Properties predicted by machine learning for known or invented materials (not simulated directly):

BiSbS [Pnma], (201) surface by ML-r²SCAN -> surface energy 0.28 J/m2
Rb3V2Br9 [P63/mmc] by ML-HSE -> electronic permittivity 3.36
Nb3I8 [R-3m] by ML-r2SCAN+rVV10 -> hole mass 5.6 m_e
Sr7Zn2Sn2GeP10 [I-4] by ML-r²SCAN -> mean lattice thermal conductivity with one isotope of each element at 300 K by the Boltzmann equation in r2SCAN 1.34 W/(m K)
MgZnCdFe6Mo2O18 [P-1] by ML-r2SCAN+U -> mean electron mass 10.2 m_e
Fd-3m TiW(111) [bcc (111)] on P63/mmc CuScO2(10-10) by ML-r2SCAN+rVV10 with HSE06 band edges (remark: this method failed a lab check) -> electron barrier 1.51 eV
NaCrP2S7 [C2] by ML-r²SCAN -> mean electron mass 5.0 m_e
Pm2S3 [R-3c], O_S defect by ML-r2SCAN+rVV10 with HSE06 band edges (remark: further charges may be stable; 4f levels left out) -> transition level above valence band (0/-1) 3.41 eV